compound & symmetry & case & theory & ionization energy [eV] \\
\hline
Ca2Zr3O8 & R-3m & (01-15) surface & ML-r2SCAN & 6.29 \\
HfNF(100) surface & No. 14 & - & ML-r2SCAN+rVV10 & 6.45 \\
Sb2AsPO10 & Pnma & (101) surface & ML-r2SCAN & 7.50 \\
Sn5S2I6(21-1) surface & No. 12 & - & ML-r2SCAN+rVV10 & 5.55 \\
Cs2Pd3Se4 & Fddd & (001) surface & ML-r2SCAN+rVV10 & 3.60 \\
CrTiNbO6(102) surface & No. 113 & - & ML-r2SCAN & 6.31 \\
MnScF7(102) surface & No. 4 & - & ML-r2SCAN+rVV10 & 9.60 \\
NaAgMgSnS4(010) surface & No. 7 & - & ML-r2SCAN & 5.85 \\
SrMg(O2)2(100) surface & No. 12 & - & ML-r2SCAN & 5.08 \\
ScAl7O12(11-26) surface & No. 148 & - & ML-r2SCAN & 6.47 \\
BeGeN2(100) surface & No. 33 & - & ML-r2SCAN & 5.73 \\
ZrIrSb & F-43m & (110) surface & ML-r2SCAN & 4.10 \\